Surrogate-model predictions for known or invented materials

Mo with H in solid solution (700 K) by ML-r2SCAN meta-GGA → GB segregation free energy -0.83 eV
Al with Re in solid solution (850 K) by ML-r2SCAN meta-GGA → GB segregation free energy -0.29 eV